Learned estimates of DFT results for real and hypothetical materials (not first-principles results):

ML-r²SCAN run on K3SrNbS2O11 in Pm-3 finished: static permittivity = 10.2
ML-r²SCAN and r²SCAN+rVV10 run on SrMg2Sb2 in P-3m1 finished: static permittivity = 13.4
ML-r²SCAN run on Dy3CuSnS7 in P6_3 finished: static permittivity = 15.5
ML-HSE06 run on BaCuBSe3 in P2_1 finished: static permittivity = 9.5
ML-r²SCAN and HSE06 run on NaAgSn2F11 in I4/mmm finished: static permittivity = 5.97
ML-r²SCAN and r²SCAN+rVV10 run on Zr3Si2GeTe4O8 in P-1 finished: static permittivity = 14.5
ML-r²SCAN, with HSE06's ε∞ run on K4Bi6Sb4Te3O30 in P-31c finished: static permittivity = 13.6
ML-r²SCAN run on Be2SnGeP4 in P222_1 finished: static permittivity = 11.5
ML-r²SCAN run on BaAuSeF in Cmme finished: static permittivity = 11.5
ML-r²SCAN+U, with HSE06's ε∞ run on Be2ZnSnB2O9 in I4_1md finished: static permittivity = 8.3
ML-r²SCAN and r²SCAN+rVV10 run on K2Na6Zr4S9O3 in Cmcm finished: static permittivity = 15.6
ML-r²SCAN run on SrMg(AsO4)F in C2/c finished: static permittivity = 10.8
ML-r²SCANh run on C14H11NO in P-1 finished: static permittivity = 3.89
ML-r²SCAN0 run on K3ReO5 in P3_121 finished: static permittivity = 7.2
ML-r²SCAN run on MgSi3Ag2Se7 in R3m finished: static permittivity = 10.4
ML-PBEsol+U run on PaMo4W2O16 in P3 finished: static permittivity = 19.8
ML-r²SCAN run on Ca6ThAg3AsO12 in Fm-3m finished: static permittivity = 14.4
ML-r²SCAN+U and HSE06 run on Ti3Si2O9 in C2/c finished: static permittivity = 14.3
ML-PBEsol+U run on Mn3PtO4 in Pmn21 finished: static permittivity = 12.9
ML-r²SCAN run on Y2ScSbO7 in Imma finished: static permittivity = 21.7
ML-r²SCANh run on Ba2RaCe2O7 in I4/mmm finished: static permittivity = 36.0
ML-r²SCAN+U and HSE06 run on Ca2NbWO6 in P21/c finished: static permittivity = 22.7
ML-HSEsol run on BaGaSiAs3 in Cc finished: static permittivity = 15.8
ML-r²SCAN+U+rVV10 run on ZnNiVO4 in Imma finished: static permittivity = 17.4
ML-r²SCAN+U and HSE06 run on Mn6CoO10 in P2_1/c finished: static permittivity = 13.3
ML-r²SCAN and r²SCAN+rVV10 run on Ra2Sr5ZnSb6 in P2_1/c finished: static permittivity = 16.9
ML-HSE06 run on Pb2ZnSnS4 in I-42m finished: static permittivity = 55.0
ML-r²SCAN run on MgWO4 in P2/c finished: static permittivity = 13.2
ML-r²SCAN run on BeTiF6 in R-3 finished: static permittivity = 7.3
ML-r²SCAN run on CsSmO2 in P63/mmc finished: static permittivity = 17.8
ML-r²SCAN, with HSE06's ε∞ run on Mg2TeSO6 in Cmcm finished: static permittivity = 9.1
ML-r²SCAN+U and HSE06 run on CaGaSbO5 in Pc finished: static permittivity = 11.3